These calculated values have been blurred a little, so none is exact.

Within approximate HSE06 + SOC, the CBO (InP relative to In0.625Ga0.375P) for In0.625Ga0.375P/InP on In0.8125Al0.1875P(001) comes to about -0.24 eV.
The value we adopt for the approximate r2SCAN segregation free energy at grain boundaries (ΔF_seg) of F in the Ta matrix (T = 750 K) is about -0.9 eV.
The table lists the approximate HSE06 Em (3D) for Fe_i migration in bixbyite scandium oxide (charge state +1, unpaired electrons: 3) as 1.42 eV.
With the approximate HSE06 + SOC functional, the CBO (Al0.8125Ga0.1875As relative to In0.125Al0.875As0.0625P0.9375) for In0.125Al0.875As0.0625P0.9375/Al0.8125Ga0.1875As on AlAs0.5P0.5(001) works out to about 0.0 eV.
Our approximate r2SCAN estimate of the E(+/−) - E_VBM for Sn on In's site next to a vacancy of In in InGaZnO4 (P2/m, an ordered alloy) (remark: the host may rearrange around Sn_In–v_In(+1)) is about 0.1 eV.
Q: What is the approximate r²SCAN+rVV10 with HSE06 band edges CBO (SnS relative to In2Se3-down) for a SnS/In2Se3-down van der Waals heterostructure? A: 1.2 eV.
